Machine-learning estimates, not calculations

monoclinic hafnium oxide in P2_1/c, Se diffusing interstitially, doubly negative
functional: estimated r2SCAN meta-GGA
migration barrier: 2.01 eV